Neural-network predictions (not simulated directly).

BaGa2O4 (Pca2_1, No. 29) by ML-r²SCAN => static dielectric constant ε0 11
Bi3SbO7 (P-1, No. 2), N-for-O substitution by ML-r2SCAN with HSE06 band edges (remark: further charges may be stable) => trap level Et − Ev (0/-) 0.9 eV
Pd13P2 (Pmm2) by ML-PBEsol + spin-orbit coupling => ρ(300 K) 36 μΩ·cm
Be3P2(201) slab (P2_13, No. 198) by ML-r2SCAN+rVV10 => surface energy γ 0.8 J m⁻²
Mg3Pt2Au (P4/mmm, No. 123) by ML-r²SCAN => plasma frequency 7.0 eV
MgZr2UNiC3 (Cmc21), U and Ni on each other's sites, charge: 0 by ML-r²SCAN => antisite pair formation energy (nearby sites) 4.0 eV
amorphous germanium-arsenic-sulfur (20 at.% Ge, 25 at.% As and 55 at.% S) by ML-r2SCAN+D3 (remark: a learned potential made the glass) => ΔE_form -0.2 eV per atom
amorphous aluminum-nitrogen-hydrogen (45 at.% Al, 17 at.% N and 38 at.% H, density 2.065 g/cm³) by ML-r²SCAN (remark: a learned potential made the glass) => dielectric constant κ (static) 8
CeNi(PO4)2 (P-3m1, No. 164) by ML-r2SCAN+U => bulk modulus B 123 GPa
Hg2Y2Ge2W9O24 (R3m, No. 160) by ML-HSE06 => estimated E_gap 1.3 eV
SiC(110) [F-43m] on top of SrZrO3(001) [Pnma] by ML-r2SCAN+rVV10 with HSE06 band edges => valence band offset of SiC with respect to SrZrO3 2.7 eV
YLuO3–LaScO3 heterointerface on a (001) KTa0.25Nb0.75O3 substrate by an ML model of a dielectric-dependent hybrid + spin-orbit coupling (remark: this method failed a lab check) => conduction band offset of LaScO3 with respect to YLuO3 -0.5 eV
Tm5Mg6Sc3Zn3Ir3 (P2_1, No. 4) by ML-HSE06 (remark: 4f levels left out) => estimated E_gap 0.0 eV
film of CuAu(101) on Li3PO4(010) (lithiophosphate structure) by ML-r2SCAN+rVV10 (remark: this method failed a lab check) => ideal work of separation 0.6 J m⁻²
Na2LiLuAs2 (Ibam) by ML-HSE06 => estimated E_gap 1.8 eV
Fm-3m PbF2(111) on P21/c NbON(100) by ML-r2SCAN+rVV10 (remark: this method failed a lab check) => ideal work of separation 1.2 J m⁻²